Within an ML model of a learned potential, amorphous Cu57Si38Y5 oxide is found to have a specific mass of 3.35 g/cm³.
Within an ML model of a learned potential, amorphous silicon tantalum magnesium titanium oxide (Si0.51Ta0.34Mg0.12Ti0.03O2.05) is found to have a specific mass of 4.12 g/cm³.
amorphous scandium strontium oxide (Sc0.61Sr0.39O1.305) was studied in an ML model of a learned potential, where its specific mass equals 4.02 g/cm³.
amorphous SiScTaON (27.7 at.% Si, 4.3 at.% Sc, 4 at.% Ta, 48.7 at.% O and 15.4 at.% N) was studied in an ML model of a learned potential, where its specific mass equals 3.24 g/cm³.